Estimated by a model fitted to DFT

At the estimated r2SCAN+rVV10 level, P21 HfZrO4(001) [ferroelectric hafnia (100)] on Cmcm Ca3VN3(100) shows a work of separation per unit area of 1.57 J/m2. According to estimated r2SCAN+rVV10, MoP2(010) [Cmc21]/Fe2O3(01-12) [R-3c] (remark: this method failed a lab check: work of separation) has a work of separation per unit area of 0.96 J/m2. At the estimated r2SCAN+rVV10 level, HfC(100) [Fm-3m]/V3Ge(110) [Pm-3n] shows a work of separation per unit area of 3.59 J/m2. At the estimated r2SCAN+rVV10 level, TlErS2(0001) [R-3m]/Ge(110) [Fd-3m] shows a work of separation per unit area of 0.36 J/m2. According to estimated r2SCAN+rVV10, Nb3B2(111) [P4/mbm]/HfB12(111) [Fm-3m] has a work of separation per unit area of 5.71 J/m2. According to estimated r2SCAN+rVV10, P-3m1 MgBe2N2(10-11) on F-43m AlP(100) has a work of separation per unit area of 1.12 J/m2. According to estimated r2SCAN+rVV10, CoPt(100) [P4/mmm]/Ag2F(01-11) [P-3m1] has a work of separation per unit area of 2.07 J/m2. According to estimated r2SCAN+rVV10, CuRhO2(10-14) [R-3m]/LuVO4(100) [I41/amd] has a work of separation per unit area of 0.78 J/m2. According to estimated r2SCAN+rVV10, BaAgSb(10-10) [P63/mmc]/Ba2ZrS4(001) [I4/mmm] has a work of separation per unit area of 0.61 J/m2. At the estimated r2SCAN+rVV10 level, LiGa(100) [Fd-3m]/V3Si(100) [Pm-3n] shows a work of separation per unit area of 2.48 J/m2. According to estimated r2SCAN+rVV10, Ni2Ge(001) [Pnma]/ZnP2(001) [P43212] (remark: this method failed a lab check: work of separation) has a work of separation per unit area of 2.16 J/m2. According to estimated r2SCAN+rVV10, Nb2GaC(10-10) [P63/mmc]/HfSe2(0001) [P-3m1] (remark: this method failed a lab check: work of separation) has a work of separation per unit area of 0.93 J/m2. According to estimated r2SCAN+rVV10, the Au(111)/Nb2C(01−11) interface (remark: this method has passed no lab check, and failed one on pairs that react) has an interface separation energy of 3 J/m2. At the estimated r2SCAN+rVV10 level, Y3Ge5(001) [Fdd2]/Mo3B2(100) [P4/mbm] shows a work of separation per unit area of 3.02 J/m2. According to estimated r2SCAN+rVV10, Hf(0001) [P63/mmc]/MnTiO3(01-12) [R-3] (remark: this method failed a lab check: work of separation) has a work of separation per unit area of 3.22 J/m2. At the estimated r2SCAN+rVV10 level, LaSn3(111) [Pm-3m]/Ti3Al(0001) [P63/mmc] shows a work of separation per unit area of 2.68 J/m2. According to estimated r2SCAN+rVV10, PtGe(011) [Pnma]/Ho(10-10) [P63/mmc] has a work of separation per unit area of 3.72 J/m2. According to estimated r2SCAN+rVV10, NiSb(0001) [P63/mmc]/SrGa2Te4(010) [Cccm] (remark: this method failed a lab check: work of separation) has a work of separation per unit area of 0.99 J/m2. According to estimated r2SCAN+rVV10, Cmcm Hf3AlN(021) on I-42d CuGaSe2(101) (remark: this method failed a lab check: work of separation) has a work of separation per unit area of 2.3 J/m2. According to estimated r2SCAN+rVV10, the Ba(110)/NbB(111) interface (remark: this method has passed no lab check, and failed one on pairs that react) has an interface separation energy of 1.88 J/m2. According to estimated r2SCAN+rVV10, Ta2N(10-10) [P-31m]/CaPtO3(110) [Cmcm] (remark: this method failed a lab check: work of separation) has a work of separation per unit area of 4.98 J/m2. At the estimated r2SCAN+rVV10 level, Pnma PdSi(011) on Pm-3m LaZn(110) shows a work of separation per unit area of 2.62 J/m2. At the estimated r2SCAN+rVV10 level, InGaO3(10-12) [P63/mmc]/InGaP2(112) [P-4m2] [zincblende (110)] shows a work of separation per unit area of 1.15 J/m2. At the estimated r2SCAN+rVV10 level, Ir3Si4(100) [Pnma]/C(100) [Fd-3m] (remark: this method failed a lab check: work of separation) shows a work of separation per unit area of 4.6 J/m2. At the estimated r2SCAN+rVV10 level, Fm-3m YP(100) on I4/mmm Ba2ZnN2(110) (remark: this method failed a lab check: work of separation) shows a work of separation per unit area of 0.97 J/m2. According to estimated r2SCAN+rVV10, MoSi2(110) [I4/mmm]/Ag3PS4(010) [Pmn21] (remark: this method failed a lab check: work of separation) has a work of separation per unit area of 1.28 J/m2. At the estimated r2SCAN+rVV10 level, Pmmn Cu3Ge(001) on R-3m Pt3Te4(0001) shows a work of separation per unit area of 1.08 J/m2. At the estimated r2SCAN+rVV10 level, RbHoO2(10-14) [R-3m]/Cd2GeAs4(001) [Pnma] shows a work of separation per unit area of 0.62 J/m2. At the estimated r2SCAN+rVV10 level, NbRu(101) [P4/mmm]/BN(0001) [P63/mmc] (remark: this method failed a lab check: work of separation) shows a work of separation per unit area of 0.85 J/m2. According to estimated r2SCAN+rVV10, P6/mmm LaGa2(0001) on P-62m CaAgAs(10-10) (remark: this method failed a lab check: work of separation) has a work of separation per unit area of 2.34 J/m2. According to estimated r2SCAN+rVV10, TiPtGe(100) [F-43m]/BaSnO3(100) [Pm-3m] has a work of separation per unit area of 2.16 J/m2. According to estimated r2SCAN+rVV10, PtIn2(111) [Fm-3m]/Al(100) [Fm-3m] has a work of separation per unit area of 1.67 J/m2.